Estimates, from a fitted model

ML-estimated highest phonon frequency [cm⁻¹]
MgBaB2O5 | 1417
Tl3NbTe10In2Sb2 | 202
ZnMn1.2Cd0.8O4 | 661
PtV2O7 | 921
NdCoS3 | 360
SmEu15O24 | 578
GdGa3(LaO3)4 | 701
RbNa3(IrO3)2 | 628
Cr2.21Ni0.79Se4 | 281
ZnMn(AsO4)2 | 929
SrSe6 | 249
Rb2CaFe6S11 | 447
ZrSc5Rh6 | 276
Yb2AgSi3 | 383
BaCr2S4 | 381
Cu3Si | 322